According to ML-r2SCAN, W3CBi [Cmcm, no. 63] has an ε″ (interband, 2 eV) of 23.
According to ML-r2SCAN, TmCuAl [Pnma, no. 62] has an ε″ (interband, 2 eV) of 16.
At the ML-r2SCAN level, Ca2Sr2Cu [Ibam, no. 72] shows an ε″ (interband, 2 eV) of 4.7.
According to ML-r2SCAN, Sr2InGa3 [Fmmm] has an ε″ (interband, 2 eV) of 11.
At the ML-r2SCAN level, Ta10Zn8CuGe [I-4c2, no. 120] shows an ε″ (interband, 2 eV) of 22.
According to ML-r2SCAN, Ti2Au3Al4Sn [P-4m2, no. 115] has an ε″ (interband, 2 eV) of 21.
According to ML-r2SCAN, PdAgNi [P4/nmm] has an ε″ (interband, 2 eV) of 15.
At the ML-r2SCAN level, BaCa2AlZn [P4/mmm] shows an ε″ (interband, 2 eV) of 11.
According to ML-r2SCAN, Mg3Fe11Co3Si3Ni4 [P6_3mc, no. 186] has an ε″ (interband, 2 eV) of 21.
At the ML-r2SCAN level, Ba2AgIn [Amm2, no. 38] shows an ε″ (interband, 2 eV) of 10.
At the ML-r2SCAN level, Mg6EuGa5 [Immm, no. 71] shows an ε″ (interband, 2 eV) of 20.
At the ML-r2SCAN level, CuIn4TeS8 [R3m, no. 160] shows an ε″ (interband, 2 eV) of 3.2.
According to ML-r2SCAN, Ca2AuGe [P4/mmm, no. 123] has an ε″ (interband, 2 eV) of 8.
According to ML-r2SCAN, Ca2ZnPtSn4 [Amm2, no. 38] has an ε″ (interband, 2 eV) of 19.
According to ML-r2SCAN, HfAgAl2Si [Imm2, no. 44] has an ε″ (interband, 2 eV) of 23.
At the ML-r2SCAN level, Ba2ZnIn8 [C2/m, no. 12] shows an ε″ (interband, 2 eV) of 22.
According to ML-r2SCAN, LaPtSb [P-6m2, no. 187] has an ε″ (interband, 2 eV) of 14.
At the ML-r2SCAN level, Zr3Zn2Ag [P4/mmm, no. 123] shows an ε″ (interband, 2 eV) of 20.
At the ML-r2SCAN level, Ni7Rh [Fm-3m, no. 225] shows an ε″ (interband, 2 eV) of 25.
At the ML-r2SCAN+rVV10 level, LaPd3Bi3 [P6_3/m, no. 176] shows an ε″ (interband, 2 eV) of 16.
According to ML-r2SCAN, Co9Ni3B4 [P4/nmm, no. 129] has an ε″ (interband, 2 eV) of 21.
At the ML-r2SCAN level, ordered Ti2.5Zr2.5Si3 [Amm2, no. 38] shows an ε″ (interband, 2 eV) of 23.
At the ML-r2SCAN level, TiPd6Ag [P4/mmm, no. 123] shows an ε″ (interband, 2 eV) of 36.
At the ML-r2SCAN+rVV10 level, La8Al3NSe4 [R-3m] shows an ε″ (interband, 2 eV) of 9.